ML estimates for known or invented materials (not first-principles results)

Formula	Space group	Method	me* [m0]
CaCoRhO4	Pnma	ML-r2SCAN+rVV10	1.98